Wherever a method is named below, the value is a machine-learned estimate of what it would give, not a calculation or measurement. Some random noise has been added.

Note that the ML-estimated DFT-HSE06 binding energy of the complex (energy cost of separating the pair) for neutral pair from neutral constituents for interstitial Au next to interstitial O in diamond-cubic Ge (Fd-3m) is 0.8 eV.
The E$_{bind}$ (positive if bound) for neutral pair from neutral constituents obtained with ML-estimated DFT-HSE06 for Bi incorporated on the Si sublattice next to F incorporated on the O sublattice (Bi$_\text{Si}$–F$_\text{O}$) in alpha-quartz SiO$_{2}$ (P3$_{2}$21) is 3.2 eV.
[ML-estimated DFT-HSE06] The binding energy (positive if they attract) (between neutral defects) for the complex formed by C substituting for O and an Al interstitial defect (C_{O}–Alᵢ) in bixbyite In₂O₃ is about 2.97 eV.
The short answer is that the ML-estimated r2SCAN+rVV10 interfacial work of separation for the Ga (010)/WSi2 (101) interface with H at 1 monolayer coverage (remark: this method has passed no lab check, and failed one on pairs that react) is about 1.5 J/m².
The value we adopt for the ML-estimated DFT-HSE06 complex binding energy (energy cost of separating the pair) for neutral pair from neutral constituents of Mg on C's site next to O on C's site in C (Fd-3m) is 6.7 eV.
In ML-estimated DFT-HSE06, the binding energy (neutral pair from neutral constituents, isolated defects minus complex) associated with the O_i–W_Cd center in cadmium telluride is 3.5 eV.
ML-estimated DFT-HSE06 puts the pairing energy (neutral defects, > 0 is attractive) for Mo_Ge–Alᵢ in diamond-cubic Ge at 1.8 eV.
System: the complex formed by the silver interstitial and the sulfur interstitial in diamond-cubic germanium (Fd-3m); functional: ML-estimated DFT-HSE06; binding energy (positive if they attract) (between neutral defects): 0.9 eV.
ML-estimated DFT-HSE06 puts the interstitial detachment energy (cost of moving the added interstitial far from the cluster, all species neutral) for one Sc atom in an interstitial position attached to a cluster of one B substituted next to a vacancy in Si-I at 4.0 eV.
The ML-estimated DFT-HSE06 result for the binding energy of the complex (positive if bound) for neutral pair from neutral constituents of an As_Si-Sc_i pair in Si is about 0.26 eV.
ML-estimated DFT-HSE06 predicts the E_bind (energy cost of separating the pair) for neutral pair from neutral constituents for a vacancy of F next to Cl on F's site in CaF2 (Fm-3m) to be 0.3 eV.
The predicted relaxed separation work (lower of the values for leaving the impurity on the film or on the substrate) for Ru (0001) bonded to LiF (001) with N at a coverage of 0.36 ML in between (remark: not checked against measurements), using ML-estimated DFT-r2SCAN, is about 0.1 J/m².
For a system consisting of RuAl (110) in contact with YB2 (10-11) across an interface containing 1.3e15 atoms/cm² of S (remark: this method has passed no lab check, and failed one on pairs that react), the ML-estimated r2SCAN+rVV10 separation energy per unit area (after relaxation, impurity kept on the side that minimizes the energy) is 1.95 J/m².
With ML-estimated r2SCAN+rVV10, the work of adhesion (energy per area to part the interface into relaxed surfaces, leaving the impurity where the energy is lower) for the Cr (110)/Pb-terminated PbTiO3 (100) stack with 1.2e15 S atoms per square centimetre between the layers (remark: this method failed a lab check: a work of adhesion's change between two substrates) is 0.5 J/m².
